Formula & Symmetry & System & Functional & Lattice thermal conductivity κ$_l$ in the absence of isotopic disorder [W/m·K] \\
\hline
K2PbPuS4 & P2/m & at 300 K & ML-r2SCAN+rVV10 & 1.81 \\